- CoSe2 homobilayer: ML-r2SCAN+rVV10 (remark: this method failed a lab check) W_sep 0.692 J/m2